# Estimates from a network trained on simulations for possibly hypothetical materials

hafnium nickel tin in F$\bar{4}$3m, No. 216 by ML-DFT-r2SCAN => electronic permittivity 18.7
Zr2Sc4Al3Pd6Rh3 in P3m1 by ML-DFT-r2SCAN => plasma frequency 3.29 eV
MgRh$_{4}$Au$_{3}$ in Pmmm, No. 47 by ML-DFT-r2SCAN => plasma frequency 4.62 eV
CePr$_{2}$NdTi$_{2}$Sb$_{3}$ in Pm$\bar{3}$m, No. 221, (100) surface plane by an ML model of the study of adsorption in HSE06 (starting from r²SCAN's structures) => adsorption energy of CO by HSE06 -2.59 eV
Sr4OF6 in P63mc by ML-DFT-r2SCAN => mean electron effective mass 0.56 electron masses
P6/mmm LaCu2(0001) on P212121 GeF2(101) by ML-r²SCAN+rVV10 with HSE06 band edges (remark: this method failed a lab check) => electron barrier 1.87 eV
C20H22PdN8O6 in P-1 by ML-r²SCAN+rVV10 => mean electron effective mass 10.4 electron masses
ordered GaSb$_{0.8}$P$_{0.2}$ in I$\bar{4}$, No. 82 by ML-r²SCAN+rVV10 => estimated band gap 0.81 eV